Estimated by a model fitted to DFT

[ML-predicted HSE06] A-type La2O3, Ga occupying one La site directly beside Hf occupying one La site (remark: shallow levels aren't counted): transition level for +1/-1 relative to the VBM = 4.29 eV
[surrogate HSE06] zinc-blende GaAs, nearest-neighbor pair of W at a Ga site and Se in place of one As atom: binding energy (positive if they attract) (Se_As(+1) + W_Ga(0) → Se_As–W_Ga(+1)) = 0.33 eV